Estimates, from a fitted model

# ML-estimated refractive index; ML-estimated thermal conductivity [W m⁻¹ K⁻¹]; ML-estimated hardness [GPa]; ML-estimated heat of formation [eV/atom]
Pb0.9Ca0.1F2: 1.8 0.9 1.50 -2.5
K2NiH8S2O12 [P21/c, No. 14]: 1.5 1.4 1.59 -1.4
EuSrAlO4: 2.0 4.2 9.6 -3.4
Cd2GeS4: 2.3 1.8 2.30 -0.67
LiNO2 [Imm2]: 1.5 2.5 0.89 -1.0
FeSnSe2O8: 2.0 2.9 4.22 -1.3
RbMgScF6: 1.4 2.5 3.21 -3.9
CsTiInO4: 1.8 1.8 4.69 -2.5
Li2MnFeO4: 2.2 4.8 5.7 -2.1
LuCO3F: 1.7 3.4 4.88 -2.9
Tb2PrFeSe6: 3.2 0.9 2.72 -1.7
BaV0.6Fe0.4O3: 2.2 2.6 5.7 -2.8
FeSn2O2(TaO4)2: 2.1 3.9 9.7 -2.4
Sc1.3Rh0.7O3: 2.3 6.5 11.9 -2.9
Ba2MgP2(H2O5)2: 1.7 1.6 3.42 -2.5
Rh2WO6: 3.0 9 12.0 -1.5
Cs2Mn2(SO4)3: 1.6 1.5 2.41 -2.0
K2SnF6: 1.4 2.6 1.02 -3.0
MgSc2As2S7: 2.6 1.3 2.05 -1.2
Y2NiPdSe6 [P21/c]: 3.5 1.5 2.60 -1.2
Cd2GeSe4: 2.6 1.3 1.93 -0.56
KGd0.3Bi0.7W2O8: 2.2 1.4 4.39 -2.3
LiHgCl3(H2O)2: 1.7 0.74 0.68 -1.1
Rb2Sr2S3O12: 1.6 1.1 1.87 -2.3